Surrogate-model predictions

formula  case  method  Fermi-level-dependent binding energy at mid-gap [eV]
m-HfO2  complex of substitutional Ba on the Hf site and Sr occupying one Hf site at nearest-neighbour separation  ML-estimated HSE06  -0.38